crystal	symmetry	method	hole effective mass [m0]
Ba6CaTiWO12	P6_3mc, hexagonal	ML-r2SCAN meta-GGA	4.9
Na3MgCo2O6	Ibam, orthorhombic	ML-r²SCAN+U	4.3
samarium calcium oxoborate	Cm, monoclinic	ML-r2SCAN meta-GGA	3.07
Ba3Al2RhO9	R3, rhombohedral	ML-r²SCAN+U	6.6
CdSn2IF5	P4/nmm, tetragonal	ML-r2SCAN meta-GGA	0.98
CaReF6	R-3	ML-r2SCAN meta-GGA	22.0
NiTl10S10	Pbam, orthorhombic	ML-r2SCAN meta-GGA	0.80
MgNpCl6	R-3, rhombohedral	ML-r²SCAN+rVV10	14.6